ML estimates for materials that may not exist:

When ScMoO4 (C222) is calculated with ML-DFT-HSE06, the estimated band gap is 1.40 eV.
When Ag18Bi5RhSe18 (P1, no. 1) is calculated with ML-HSEsol, the estimated band gap is 0.86 eV.